A fitted model's guesses (not calculations).

At the ML-r2SCAN level, MgCd4S5 (#82) shows an optical permittivity ε_opt of 5.05.
At the ML-HSE06, on the structure from r2SCAN level, Ta10Y2Gd3P5O25 (#14) shows a high-frequency dielectric constant (HSE06) of 6.12.
At the ML-r2SCAN level, Si3N4 (#159) shows an optical dielectric constant calculated with r2SCAN of 4.02.
At the ML-HSE06 level, AgCa4B3O9 (#40) shows an optical permittivity ε_opt of 3.14.
According to ML-r2SCAN and r2SCAN+rVV10, NpCaBr3Cl3 (#4) has an optical permittivity ε_opt of 3.42.
At the ML-HSE06 level, W2SeSO2 (#1) shows an optical permittivity ε_opt of 8.7.
According to ML-HSE06, on the structure from B3LYP, AlSi2As (#122) has a high-frequency dielectric constant (HSE06) of 10.1.
According to ML-r2SCAN and r2SCAN+rVV10, Ga3In2Al5Sr5Te20 (#15) has an optical permittivity ε_opt of 7.63.
According to ML-HSE06, La8Sr2GeSi5O26 (#1) has an optical permittivity ε_opt of 3.44.
At the ML-r2SCAN level, Si35C37 (P-4m2) shows an optical dielectric constant calculated with r2SCAN of 6.66.
At the ML-HSE06 level, InCu2KF8 (#97) shows an optical permittivity ε_opt of 2.23.
According to ML-HSE06, Rb2Ge4O9 (P63/m) has an optical permittivity ε_opt of 2.91.
According to ML-HSE06, Mg3SO6 (#146) has an optical permittivity ε_opt of 2.90.
At the ML-r2SCAN and r2SCAN+rVV10 level, Mg2Ca2SbAsO (I4mm) shows an optical permittivity ε_opt of 7.86.
According to ML-r2SCAN, Bi2Te3O12 (C2/c) has an optical permittivity ε_opt of 4.52.
At the ML-r2SCAN level, K2PtH4 (P42/mnm) shows an optical permittivity ε_opt of 2.77.
At the ML-HSE06 level, MnCo3Se4 (#215) shows an optical permittivity ε_opt of 7.09.
At the ML-r2SCAN level, Ti2CdO5 (#36) shows an optical permittivity ε_opt of 5.15.
At the ML-r2SCAN level, Mg3CaTe8O20 (#2) shows an optical dielectric constant calculated with r2SCAN of 4.19.
At the ML-HSE06 level, V3Zn2O8 (#12) shows an optical permittivity ε_opt of 5.08.
At the ML-r2SCAN+U and HSE06 level, VTl3Zn2O8 (#12) shows an optical permittivity ε_opt of 5.45.
According to ML-r2SCAN, BeLi2S2 (#72) has an optical dielectric constant calculated with r2SCAN of 4.14.
According to ML-HSE06, Ca21La3CrAs7N12 (P-1) has an optical permittivity ε_opt of 7.29.
At the ML-r2SCAN level, RbLaCdTe3 (Cmcm) shows an optical dielectric constant calculated with r2SCAN of 5.94.
According to ML-r2SCAN, Be5SO5 (Imm2) has an optical dielectric constant calculated with r2SCAN of 3.45.
At the ML-r2SCAN level, AlKSi3CS6 (#160) shows an optical dielectric constant calculated with r2SCAN of 5.09.
At the ML-HSE06 level, CdNdCsTe3 (#63) shows an optical permittivity ε_opt of 5.99.
According to ML-r2SCAN, GaYBaO11 (#14) has an optical permittivity ε_opt of 3.10.
According to ML-r2SCAN0, KBC4O8 (#63) has an optical permittivity ε_opt of 2.18.
At the ML-r2SCAN level, NdO3K3 (#176) shows an optical dielectric constant calculated with r2SCAN of 2.94.
According to ML-HSE06, GaVMn2F10 (#93) has an optical permittivity ε_opt of 2.29.
At the ML-r2SCAN level, VSi (#198) shows an optical dielectric constant calculated with r2SCAN of 18.4.